# Values estimated by a neural network for materials that may not exist (not calculations)

Calculations on a film of Lu2WO6(001) on trigonal SiO2(10-11), lattice match 2 with ML-r²SCAN+rVV10 with HSE06 band edges yield a valence band step from the substrate to the film of 0.5 eV.
Calculations on Fm-3m Cs2TeCl6(110) on P63mc CdSe(11-20) with ML-r²SCAN+rVV10 with HSE06 band edges yield a valence band step from the substrate to the film of -1.4 eV.
Calculations on Fm-3m MgO(100) on I-42d MgGeAs2(100) with ML-r²SCAN+rVV10 with HSE06 band edges yield a valence band step from the substrate to the film of -2.7 eV.
With ML-r²SCAN+rVV10 with HSE06 band edges, we obtain for a film of MoSe2(0001) on BP(110) a valence band step from the substrate to the film of 0.5 eV.
Calculations on a film of LaCuO2(01-12) on Sr2Ta2O7(010), lattice match 2 with ML-r²SCAN+rVV10 with HSE06 band edges yield a valence band step from the substrate to the film of 2.3 eV.
With ML-r²SCAN+rVV10 with HSE06 band edges, we obtain for I-42d CuGaS2(110) on R-3m Cs2O(10-14) a valence band step from the substrate to the film of -0.9 eV.
Calculations on a film of Cu2CdSiTe4(103) on TiO2(112) [I41/amd] with ML-r²SCAN+rVV10 with HSE06 band edges yield a valence band step from the substrate to the film of 3.2 eV.
Calculations on a film of AlGaN2(100) [wurtzite (11-20)] on HfS2(0001) with ML-r²SCAN+rVV10 with HSE06 band edges yield a valence band step from the substrate to the film of 0.3 eV.
With ML-r²SCAN+rVV10 with HSE06 band edges, we obtain for a film of Ca2SiO4(010) on TiCoSb(110) a valence band step from the substrate to the film of -3.6 eV.
With ML-r²SCAN+rVV10 with HSE06 band edges, we obtain for a film of Li2O(111) on GaGeTe(0001) a valence band step from the substrate to the film of -0.8 eV.
Calculations on a film of ScAuSn(110) on Si(100), lattice match 2 with ML-r²SCAN+rVV10 with HSE06 band edges yield a valence band step from the substrate to the film of 0.7 eV.
Calculations on a film of BeTe(100) on Cu2ZnSnSe4(001) with ML-r²SCAN+rVV10 with HSE06 band edges yield a valence band step from the substrate to the film of 0.2 eV.
With ML-r²SCAN+rVV10 with HSE06 band edges, we obtain for a film of Sb2Te3(0001) on GaAs(111)B, lattice match 2 a valence band step from the substrate to the film of -0.4 eV.
With ML-r²SCAN+rVV10 with HSE06 band edges, we obtain for a film of RbErS2(0001) on K2HgO2(001) (remark: 4f levels left out) a valence band step from the substrate to the film of 1.1 eV.
Calculations on I-42d ZnSnP2(110) on Fm-3m Tl2PtCl6(100) with ML-r²SCAN+rVV10 with HSE06 band edges yield a valence band step from the substrate to the film of 1.6 eV.
Calculations on a film of MgSiN2(010) on LaFeO3(001), lattice match 2 with ML-r²SCAN+rVV10 with HSE06 band edges yield a valence band step from the substrate to the film of 0.6 eV.
Calculations on a film of RhF3(01-12) on BiGaO3(001) with ML-r²SCAN+rVV10 with HSE06 band edges yield a valence band step from the substrate to the film of -0.6 eV.
Calculations on a film of KErS2(10-14) on SnO(001) with ML-r²SCAN+rVV10 with HSE06 band edges (remark: 4f levels left out) yield a valence band step from the substrate to the film of -1.1 eV.
Calculations on Fm-3m CaTe(100) on R3m GeTe(11-20) with ML-r²SCAN+rVV10 with HSE06 band edges yield a valence band step from the substrate to the film of -0.5 eV.
With ML-r²SCAN+rVV10 with HSE06 band edges, we obtain for a film of Cs2Se3(010) on DyNiSb(110) (remark: 4f levels left out) a valence band step from the substrate to the film of -1.5 eV.
With ML-r²SCAN+rVV10 with HSE06 band edges, we obtain for a film of ZnF2(110) on MgCN2(01-12) a valence band step from the substrate to the film of -3.0 eV.
With ML-r²SCAN+rVV10 with HSE06 band edges, we obtain for a film of CaF2(111) on ZnSe(110) a valence band step from the substrate to the film of -4.5 eV.
With ML-r²SCAN+rVV10 with HSE06 band edges, we obtain for a film of BaAgSb(0001) on InGaZnO4(11-20) a valence band step from the substrate to the film of 3.2 eV.
Calculations on a film of AlN(0001)B on BaWO4(001) with ML-r²SCAN+rVV10 with HSE06 band edges yield a valence band step from the substrate to the film of 1.9 eV.
With ML-r²SCAN+rVV10 with HSE06 band edges, we obtain for a film of Cu2WS4(001) on BaMg2Sb2(0001) a valence band step from the substrate to the film of -1.9 eV.
With ML-r²SCAN+rVV10 with HSE06 band edges, we obtain for a film of BaF2(110) on rhombohedral Ga2O3(10-11) a valence band step from the substrate to the film of -1.2 eV.
With ML-r²SCAN+rVV10 with HSE06 band edges, we obtain for P21/c ZrO2(11-1) on F-43m AlAs(110) a valence band step from the substrate to the film of -3.2 eV.
Calculations on a film of Ca2ZnN2(001) on Cu2O(110) with ML-r²SCAN+rVV10 with HSE06 band edges yield a valence band step from the substrate to the film of 0.6 eV.
With ML-r²SCAN+rVV10 with HSE06 band edges, we obtain for a film of InGaSb2(001) [zincblende (100)] on GaAs(110), lattice match 2 a valence band step from the substrate to the film of 0.6 eV.
Calculations on a film of Bi2Te3(0001) on BaSnO3(100) with ML-r²SCAN+rVV10 with HSE06 band edges yield a valence band step from the substrate to the film of 1.1 eV.
With ML-r²SCAN+rVV10 with HSE06 band edges, we obtain for a film of AgBr(100) on SrSe(100) a valence band step from the substrate to the film of 0.1 eV.
Calculations on Pnma CaSnO3(010) on Pbcn MgNb2O6(100) with ML-r²SCAN+rVV10 with HSE06 band edges yield a valence band step from the substrate to the film of 0.9 eV.